# Learned estimates of DFT results for possibly hypothetical materials

ML-r2SCAN and HSE06 run on Pb3ZrF10 in Cmcm finished: electronic permittivity = 2.97
ML-r2SCAN with HSE06 band edges run on ZrRh3/GaN(0001) (remark: this method failed a lab check) finished: electron barrier = 1.45 eV
ML-r2SCAN+rVV10 run on RbI(100) on a LaMg(100) substrate, lattice match 2 (remark: this method failed a lab check) finished: work of separation = 0.50 J/m²
ML-LDA run on SrIn3Al2 in Cmmm finished: shear modulus = 18.7 GPa
ML-r²SCAN run on amorphous Hf63Al25In12 oxide (remark: a learned potential made the glass) finished: static dielectric constant = 16.3
ML-r2SCAN+rVV10 run on Cs2CaTiSe4 in Fddd finished: mean electron effective mass = 2.08 m_e
ML-r2SCAN+rVV10 run on TiTa3C3 in I4132, (310) surface finished: work function = 3.63 eV
ML-r²SCAN run on CaZrPd2(111) in Pbcn finished: work function = 3.18 eV